# Output of a DFT surrogate for possibly hypothetical materials

[ML-hybrid DFT (HSE06)] CuV2TaMg2Li2O11(1 0 -1) slab (#7), from the bulk band edges: ionization potential (IP) = 6.00 eV
[ML-DFT (r2SCAN)] InPdTb2 (#123): E_f = -0.76 eV atom⁻¹